Surrogate-model predictions

| Compound | Symmetry | Case | Theory | Result |
|---|---|---|---|---|
| α-quartz SiO2 | - | Re occupying one Si site and the H interstitial side by side | ML-estimated HSE06 | binding energy (positive if they attract) (Re_Si(0) + H_i(-1) → Re_Si–H_i(-1)) 1.28 eV |
| 2H-WS2 | - | substitutional Al on the W site paired with substitutional Nb on the W site at nearest-neighbour distance | estimated HSE06 | energy gain upon Al_W(-1) + Nb_W(-1) → Al_W–Nb_W(-2) -0.58 eV |
| fluorite CeO2 | - | vacant Ce site paired with a Cr interstitial | surrogate HSE06 | binding energy in the neutral charge state 7.85 eV |
| germanium | - | In on Ge's site next to interstitial Cr | estimated HSE06 | Fermi-level-dependent binding energy at the conduction band's bottom 0.49 eV |
| wurtzite AlN | - | interstitial Fe atom immediately neighbouring a single Li atom replacing Al | surrogate HSE06 | energy gain upon Li_Al(-1) + Fe_i(+1) → Li_Al–Fe_i(0) 2.81 eV |
| zinc-blende CdTe | F-43m | Si on Te's site next to Sn on Cd's site | ML-predicted HSE06 | complex binding energy, Si_Te(-2) + Sn_Cd(+2) → Si_Te–Sn_Cd(0) 1.72 eV |
| α-Al2O3 | - | Ca at a site normally held by Al directly beside Be substituting for Al | ML-HSE06 | binding energy of the complex formed via Be_Al(-1) + Ca_Al(-1) → Be_Al–Ca_Al(-2) -0.29 eV |
| wurtzite ZnO | - | nearest-neighbor pair of substitutional Mo on the Zn sublattice and La substituting for Zn | ML-estimated HSE06 | fixed-charge binding energy (q = +1) -0.06 eV |
| SiGe, ordered as zinc blende (the real alloy is random) | - | Se on the Ge site beside Bi substituting for Si | ML-predicted HSE06 | charge-neutral pair binding energy 1.2 eV |
| orthorhombic Si2N2O | - | B on the Si site next to P in place of one N atom | estimated HSE06 | binding energy (positive if they attract) (B_Si(0) + P_N(+1) → B_Si–P_N(+1)) 2.64 eV |
| wurtzite GaN | - | As atom occupying a Ga site next to Zr at a Ga site | surrogate HSE06 | neutral binding energy 0.47 eV |
| 2H-MoS2 | P63/mmc | first-neighbour pair formed by one F atom in place of a host S atom and a single Nb atom replacing Mo | ML-estimated HSE06 | charge-conserving binding energy for F_S(0) + Nb_Mo(-1) → F_S–Nb_Mo(-1) 0.27 eV |
| β-Si3N4 | - | nearest-neighbor pair of Te substituting for N and C replacing a Si atom | ML-HSE06 | reaction energy gain for C_Si(+1) + Te_N(+2) → C_Si–Te_N(+3) 1.95 eV |
| beta-Ga2O3 | - | Ag_Ga substitutional defect next to the O vacancy | ML-HSE06 | energy gain upon Ag_Ga(-2) + v_O(0) → Ag_Ga–v_O(-2) 1.08 eV |
| rutile GeO2 | P42/mnm | nearest-neighbor pair of an In_Ge substitution and arsenic at a germanium site | ML-predicted HSE06 | association energy for As_Ge(+1) + In_Ge(0) → As_Ge–In_Ge(+1) 0.29 eV |
| 2H-WSe2 | - | one N atom in place of a host Se atom next to a single In atom replacing W | ML-estimated HSE06 | neutral binding energy 0.41 eV |